| crystal | space group | method | DD-r²SCANH direct–fundamental gap difference E$_g$,dir − E$_g$ [eV] |
|---|---|---|---|
| Sr3Ge3Pt6Pb2O23 | P3 | ML-DD-r²SCANH with spin-orbit coupling | 0.073 |
| Mo$_5$S$_6$O$_9$ | #51 | ML-DD-r²SCANH with spin-orbit coupling | 0.033 |
| ScSbO$_3$ | #33 | ML-DD-r²SCANH with spin-orbit coupling | 0.078 |
| LuAl(BO$_3$)$_2$ | #5 | ML-DD-r²SCANH with spin-orbit coupling | 0.187 |
| Ca$_4$Te$_3$S | #84 | ML-DD-r²SCANH with spin-orbit coupling | 0.010 |
| Na$_3$Bi$_2$V$_3$O$_{12}$ | #15 | ML-DD-r²SCANH with spin-orbit coupling | 0.023 |
| KMoO$_3$F | #11 | ML-DD-r²SCANH with spin-orbit coupling | 0.039 |
| HfMo6S14Cl12 | C2/m | ML-DD-r²SCANH with spin-orbit coupling | 0.031 |
| Na$_4$Fe$_3$ScAl$_3$H$_{18}$ | #2 | ML-DD-r²SCANH with spin-orbit coupling | 0.065 |
| NaGaTe₂ | I-42d | ML-DD-r²SCANH with spin-orbit coupling | 0.000 |
| LaScO$_3$ | #114 | ML-DD-r²SCANH with spin-orbit coupling | 0.017 |
| Ga$_3$BP$_4$C$_8$ | #26 | ML-DD-r²SCANH | 0.088 |
| BiNbSe$_4$ | #173 | ML-DD-r²SCANH with spin-orbit coupling | 0.088 |
| LiAg$_2$SbTeS$_3$ | #31 | ML-DD-r²SCANH with spin-orbit coupling | 0.012 |
| ScSbO$_4$ | #14 | ML-DD-r²SCANH with spin-orbit coupling | 0.000 |
| SnMg$_3$S$_4$ | #6 | ML-DD-r²SCANH with spin-orbit coupling | 0.163 |
| BeZnTeSe | P212121 | ML-DD-r²SCANH with spin-orbit coupling | 0.012 |
| AsNb$_3$V$_4$O$_{20}$ | #6 | ML-DD-r²SCANH with spin-orbit coupling | 0.055 |
| SnTa2S6 | C2/c | ML-DD-r²SCANH with spin-orbit coupling | 0.104 |
| AlRuSe3 | Pna21 | ML-DD-r²SCANH | 0.059 |
| NaPbGaF$_6$ | #163 | ML-DD-r²SCANH with spin-orbit coupling | 0.034 |
| LiVSnGeO$_6$ | #15 | ML-DD-r²SCANH | 0.035 |
| Mg2Ga2S5 | P-3m1 | ML-DD-r²SCANH with spin-orbit coupling | 0.000 |
| Zr7HfMo4O16(PO4)8 | P1 | ML-DD-r²SCANH with spin-orbit coupling | 0.013 |
| MgPd3O7 | P-1 | ML-DD-r²SCANH with spin-orbit coupling | 0.086 |
| BiTaO4 | Cc | ML-DD-r²SCANH with spin-orbit coupling | 0.117 |
| Ga$_2$SiTe | #122 | ML-DD-r²SCANH with spin-orbit coupling | 0.112 |
| Tl$_3$MgBr$_2$Cl$_3$ | #12 | ML-DD-r²SCANH with spin-orbit coupling | 0.194 |
| MnAs$_2$ | #58 | ML-DD-r²SCANH with spin-orbit coupling | 0.175 |
| Ra$_2$PbTeO$_6$ | #225 | ML-DD-r²SCANH with spin-orbit coupling | 0.861 |
| InCrTaO7 | P-1 | ML-DD-r²SCANH with spin-orbit coupling | 0.026 |
| InAl(BO$_3$)$_2$ | #148 | ML-DD-r²SCANH with spin-orbit coupling | 0.222 |